Estimates, from a fitted model

Columns: ML-estimated dielectric constant; ML-estimated ΔH_f [eV/atom]; ML-estimated compression modulus [GPa]; ML-estimated bandgap [electronvolts]
Y$_2$AgCl$_7$, 7.2, -2.2, 25, 4.99
Ca$_4$ErYb$_3$O$_{10}$, 17.5, -3.6, 120, 4.16
SmGe5As5O24, 7.9, -1.9, 66, 4.84
P2/c YbAgW2O8, 15.9, -2.4, 120, 3.50
Sr$_3$CaSb$_2$O$_9$, 14.2, -2.7, 120, 4.17
BeIn$_2$O$_4$, 11.2, -2.2, 180, 3.60
Sr$_2$CuGe$_2$O$_7$, 8.8, -2.3, 90, 2.98
Na$_{1.34}$Ag$_{0.66}$MoO$_4$, 8.6, -1.8, 52, 3.39
BaAg$_2$Se$_2$, 14.3, -1.0, 47, 1.63
Ca$_2$MgMoO$_6$, 19.7, -2.9, 140, 2.75
Sr3Ta2Si9Sn3O32, 8.3, -3.0, 110, 5.11
NaMgVO$_4$, 8.0, -2.6, 80, 3.49
Ca$_4$NdEu$_3$O$_{10}$, 18.1, -3.4, 110, 3.56
Ba$_4$WS$_2$O$_{11}$, 11.4, -2.6, 56, 3.80
Ce2SnO5, 17.4, -3.2, 130, 2.66
cesium zinc trifluoride, 8.3, -2.9, 43, 7.74
Gd$_{0.8}$VBi$_{0.2}$O$_4$, 15.5, -2.9, 120, 3.15
Pr$_7$V$_2$BO$_{17}$, 17.6, -3.4, 110, 2.91
ErSeIO$_3$, 8.3, -2.1, 50, 3.79
Sr2NiGe2O7, 9.1, -2.4, 90, 4.02
orthorhombic FeO$_3$Zr (Pbam), 21.7, -2.8, 160, 2.07
SrBr$_2$O$_6$, 6.9, -0.8, 32, 5.31
Na7Ca3Mn4As3O18, 10.0, -2.2, 77, 3.08
Nb$_3$Tl$_2$Bi$_{12}$S$_{24}$Cl$_5$, 65, -0.62, 36, 1.18
PbHgO3, 18.1, -0.75, 120, 1.64
CsBiMoWO$_8$, 26.4, -2.0, 52, 3.02
Tb2ScNbO7, 27.3, -3.6, 150, 3.77
MgAs$_2$O$_6$, 9.6, -1.9, 150, 5.14
tetragonal BaSnTi$_2$S$_6$ (P4mm), 78, -1.5, 44, 1.01
Yb$_2$Ge$_2$Te$_7$, 16.5, -0.71, 33, 0.42
Ni$_3$S$_2$O$_9$, 6.5, -1.5, 90, 4.39
ScCF4, 6.1, -3.0, 34, 5.96